As₂MoNi₄ (P4₂/mnm) by ML-r2SCAN+rVV10 → N(EF) 0.70 per eV per atom
Fe₃Ge₂Hf₃Ti (P6₃/mmc) by ML-PBEsol → abs(P(EF)) 1.4 %
As₆Ge₁₀MgP₅ (C2/m) by ML-r2SCAN+rVV10 shifted to the HSE06 gap → birefringence in the long-wavelength limit 0.162
AuTiZn₂ (F4̄3m) by ML-r2SCAN → C44 73.6 GPa
C₂CuTeZr₄ (P6̄m2) by ML-r2SCAN → reflectance at the local minimum of the reflection spectrum 36.2 %
AuPd₂Pt₉ (P4/mmm) by ML-r2SCAN → energy of cohesion 5.20 eV/atom
AgNbTeO6 (P312) by ML-r2SCAN shifted to the HSE06 gap → n(0) 2.10
sodium iridate (Pnma) by ML-r2SCAN → C66 45.5 GPa
CuMnNiPt (F4̄3m) by ML-r2SCAN+rVV10 → reflectivity for light of wavelength 450 nm 55.7 %
Bi₂Ni₂O₅ (P1̄) by ML-r2SCAN+U+rVV10 → speed of sound (transverse waves) 2.15 km/s
PdRuW₂ (Pmc2₁) by ML-r2SCAN → C44 128.5 GPa
Ga₅Pd₄Si₅Y₈ (P3m1) by ML-r2SCAN → αs (opaque sample) 48.2 %
KLiMnO₂ (C2/m) by ML-r2SCAN+U and HSE06 → wavenumber of the highest-lying longitudinal polar phonon 649 1/cm
AgBr₈F₂K₃Rb₂Sb (R3m) by ML-r2SCAN+rVV10 → estimated band gap including spin-orbit coupling 0.03 eV
Be2W3O8 (P63mc) by ML-r2SCAN and HSE06 → total infrared intensity 10854 km/mol
MgO₅SrU (C2/c) by ML-r2SCAN shifted to the HSE06 gap → estimated absorption threshold measured from the band-gap energy 0.391 eV
Bi2(SeO4)(PuO3)2 (C2/c) by ML-r2SCAN → polaron effective mass m*p (electron) 7.4 mₑ
KMoO₈PuS (I4̄) by ML-r2SCAN → separation of the two highest valence bands in the VBM spin channel 0.029 eV
LaTiNbO6 (C2) by ML-r2SCAN shifted to the HSE06 gap → Abbe coefficient 28.6
ordered Cs₀.₅Na₀.₅YSe₂ (P1) by ML-r2SCAN → strongest infrared line wavenumber 153 1/cm
AcCaIr₂O₈ (I4̄) by ML-r2SCAN+U → hole effective mass along c 14.6 mₑ
Cu₂Fe₄Ru₈Si₇ (Fmmm) by ML-r2SCAN → interband contribution to ε2 at 1.5 eV 26.0
Cs₃F₉In₂ (P2₁2₁2₁) by ML-r2SCAN shifted to the HSE06 gap → estimated absorption threshold measured from the band-gap energy 0.243 eV
Ti3WRu3 (R-3) by ML-r2SCAN → resistivity × MFP along the best axis 17.0 ×10⁻¹⁶ Ω m²